Estimates for ideal, clean interfaces

- tetragonal Ti5Te4 (110)/tetragonal CaGeN2 (110): ML-estimated r2SCAN+rVV10 (remark: this method failed a lab check: work of separation) separation work 0.91 J/m²
- P6/mmm TiB2(10-12) on F-43m BN(110): ML-estimated r2SCAN+rVV10 (remark: this method failed a lab check: work of separation) separation work 1.78 J/m²
- cubic ScPt3 (111)/cubic Ge (110): ML-estimated r2SCAN+rVV10 (remark: this method failed a lab check: work of separation) separation work 2.88 J/m²
- P4/mmm TiAlN2(110) [rock salt (100)] on Fm-3m Ag(111): ML-estimated r2SCAN+rVV10 separation work 1.26 J/m²
- cubic Pb (100)/tetragonal YSi2 (001): ML-estimated r2SCAN+rVV10 separation work 1.07 J/m²
- TaN (10-11) (P-6m2)/hexagonal WC (10-11): ML-estimated r2SCAN+rVV10 separation work 6.55 J/m²
- orthorhombic SrY2O4 (001)/cubic KI (110): ML-estimated r2SCAN+rVV10 separation work 0.44 J/m²
- hexagonal Ti2GaC (0001)/orthorhombic LaAsTe (001): ML-estimated r2SCAN+rVV10 (remark: this method failed a lab check: work of separation) separation work 2.81 J/m²